Machine-learning estimates, not calculations

Within ML-r2SCAN+rVV10, P-6m2 WC(10-10) on R-3m NaHoS2(10-14) (remark: this method failed a lab check: work of separation) is found to have a separation work of 1.02 J/m2.
cubic Cu3NbS4(110) on orthorhombic YFeO3(100) was studied in ML-r2SCAN+rVV10, where its separation work equals 1.23 J/m2.
cubic YPt3(110) on hexagonal Zr3Al3C5(0001) was studied in ML-r2SCAN+rVV10, where its separation work equals 4.14 J/m2.
Within ML-r2SCAN+rVV10, cubic AgCl(100) on orthorhombic Ba3P4(110) is found to have a separation work of 1.27 J/m2.
rhombohedral MoB2(01-12) on B2 ThTe(100) was studied in ML-r2SCAN+rVV10, where its separation work equals 3.88 J/m2.
Within ML-r2SCAN+rVV10, trigonal BaMg2As2(0001) on cubic SrTiO3(110) is found to have a separation work of 0.95 J/m2.
Fm-3m NbC(100) on Pnma Ru4Si3(001) was studied in ML-r2SCAN+rVV10, where its separation work equals 2.86 J/m2.
Within ML-r2SCAN+rVV10, Cmcm FeAl6(001) on I41/amd YVO4(100) (remark: this method failed a lab check: work of separation) is found to have a separation work of 1.3 J/m2.